{"formula": "HfO2 (100) (P42/nmc) on top of ScAlO3 (110) (Pnma)", "xc": "ML-r2SCAN+rVV10 with HSE06 band edges", "conduction offset (film less substrate) [eV]": -0.07}
{"formula": "P63mc CdBr2(0001) [4H polytype] on Pnnm FeSe2(010)", "xc": "ML-r2SCAN+rVV10 with HSE06 band edges", "conduction offset (film less substrate) [eV]": -0.44}
{"formula": "F-43m CdTe(110) on Fm-3m Xe(111)", "xc": "ML-r2SCAN+rVV10 with HSE06 band edges", "conduction offset (film less substrate) [eV]": -3.00}
{"formula": "AlO2H (100) (Pnma) on top of K2PtS2 (011) (Immm), fit 2", "xc": "ML-r2SCAN+rVV10 with HSE06 band edges", "conduction offset (film less substrate) [eV]": 1.61}
{"formula": "P-3m1 Ho2O2Se(01-11) on P42/mnm MgF2(101), fit 3", "xc": "ML-r2SCAN+rVV10 with HSE06 band edges", "remark": "4f levels left out", "conduction offset (film less substrate) [eV]": -1.44}
{"formula": "La2SiO5 (010) (P21/c) on top of Ca3BiN (110) (Pm-3m)", "xc": "ML-r2SCAN+rVV10 with HSE06 band edges", "conduction offset (film less substrate) [eV]": 0.72}
{"formula": "AlInN2 (100) (Pmc21) [wurtzite (11-20)] on top of RbO (011) (Immm)", "xc": "ML-r2SCAN+rVV10 with HSE06 band edges", "conduction offset (film less substrate) [eV]": -1.85}
{"formula": "F-43m GaSb(110) on Cmcm BaCu4S3(011)", "xc": "ML-r2SCAN+rVV10 with HSE06 band edges", "conduction offset (film less substrate) [eV]": 0.31}
{"formula": "R-3m RbHoS2(10-14) on Fm-3m LiCl(100)", "xc": "ML-r2SCAN+rVV10 with HSE06 band edges", "remark": "4f levels left out", "conduction offset (film less substrate) [eV]": -2.38}
{"formula": "InP (110) (F-43m) on top of Cu3TaS4 (110) (P-43m)", "xc": "ML-r2SCAN+rVV10 with HSE06 band edges", "conduction offset (film less substrate) [eV]": -1.22}
{"formula": "P-3m1 MgO2H2(0001) on R-3m RbLaSe2(10-14)", "xc": "ML-r2SCAN+rVV10 with HSE06 band edges", "conduction offset (film less substrate) [eV]": 1.44}
{"formula": "NaF (100) (Fm-3m) on top of AlN (10-10) (P63mc)", "xc": "ML-r2SCAN+rVV10 with HSE06 band edges", "conduction offset (film less substrate) [eV]": -1.09}
{"formula": "CaAl4O7 (110) (C2/c) on top of HgCdTe2 (001) (P-4m2) [zincblende (100)]", "xc": "ML-r2SCAN+rVV10 with HSE06 band edges", "conduction offset (film less substrate) [eV]": 3.03}
{"formula": "Fd-3m Ge(111) on Pa-3 PtP2(110), fit 4", "xc": "ML-r2SCAN+rVV10 with HSE06 band edges", "conduction offset (film less substrate) [eV]": -0.33}
{"formula": "Li2Te (111) (Fm-3m) on top of InAs (100) (F-43m)", "xc": "ML-r2SCAN+rVV10 with HSE06 band edges", "conduction offset (film less substrate) [eV]": 1.70}
{"formula": "P42/mnm MgF2(101) on Ima2 Ca2Ga2O5(010)", "xc": "ML-r2SCAN+rVV10 with HSE06 band edges", "conduction offset (film less substrate) [eV]": 2.42}
{"formula": "Fm-3m TbN(100) on I-43m Li3NbO4(110)", "xc": "ML-r2SCAN+rVV10 with HSE06 band edges", "remark": "4f levels left out", "conduction offset (film less substrate) [eV]": -1.46}
{"formula": "Ca2PI (10-14) (R-3m) on top of BaHCl (101) (P4/nmm), fit 4", "xc": "ML-r2SCAN+rVV10 with HSE06 band edges", "conduction offset (film less substrate) [eV]": -0.09}
{"formula": "LaOF (100) (P4/nmm) on top of PtS (101) (P42/mmc)", "xc": "ML-r2SCAN+rVV10 with HSE06 band edges", "conduction offset (film less substrate) [eV]": 2.85}
{"formula": "Cu2ZnSiTe4 (001) (I-42m) on top of CdGeAs2 (100) (I-42d)", "xc": "ML-r2SCAN+rVV10 with HSE06 band edges", "conduction offset (film less substrate) [eV]": 0.43}
{"formula": "Fm-3m BaF2(110) on I-42d CuBSe2(101), fit 2", "xc": "ML-r2SCAN+rVV10 with HSE06 band edges", "conduction offset (film less substrate) [eV]": 2.32}
{"formula": "LaN (100) (Fm-3m) on top of BaNiO3 (11-20) (P63/mmc)", "xc": "ML-r2SCAN+rVV10 with HSE06 band edges", "conduction offset (film less substrate) [eV]": -0.09}
{"formula": "Fd-3m Ge(100) on Pca21 Bi2MoO6(110), fit 2", "xc": "ML-r2SCAN+rVV10 with HSE06 band edges", "conduction offset (film less substrate) [eV]": 0.58}
{"formula": "ZnGeP2 (110) (I-42d) on top of Sr2B2O5 (001) (P21/c)", "xc": "ML-r2SCAN+rVV10 with HSE06 band edges", "conduction offset (film less substrate) [eV]": -1.00}
{"formula": "BaCO3 (001) (Pnma) on top of CaWO4 (001) (I41/a)", "xc": "ML-r2SCAN+rVV10 with HSE06 band edges", "conduction offset (film less substrate) [eV]": 2.15}
{"formula": "Cmcm CaPtO3(010) on F-43m Li2AgSb(110)", "xc": "ML-r2SCAN+rVV10 with HSE06 band edges", "conduction offset (film less substrate) [eV]": 0.03}
{"formula": "Ba3P4 (110) (Fdd2) on top of CaWO4 (001) (I41/a), fit 3", "xc": "ML-r2SCAN+rVV10 with HSE06 band edges", "conduction offset (film less substrate) [eV]": 0.05}
{"formula": "BaMg2Sb2 (0001) (P-3m1) on top of MgTe2 (100) (Pa-3)", "xc": "ML-r2SCAN+rVV10 with HSE06 band edges", "conduction offset (film less substrate) [eV]": 0.08}
{"formula": "MgB7 (010) (Imma) on top of ZnAl2O4 (111) (Fd-3m)", "xc": "ML-r2SCAN+rVV10 with HSE06 band edges", "conduction offset (film less substrate) [eV]": -0.46}
{"formula": "Fd-3m Ge(110) on P42/mnm SnO2(110)", "xc": "ML-r2SCAN+rVV10 with HSE06 band edges", "conduction offset (film less substrate) [eV]": 0.99}
{"formula": "Pna21 BiInO3(110) on C2/m Al2O3(100)", "xc": "ML-r2SCAN+rVV10 with HSE06 band edges", "conduction offset (film less substrate) [eV]": -1.99}
{"formula": "R-3m CdCN2(01-12) on Fd-3m Gd2Sn2O7(110)", "xc": "ML-r2SCAN+rVV10 with HSE06 band edges", "remark": "4f levels left out", "conduction offset (film less substrate) [eV]": 0.62}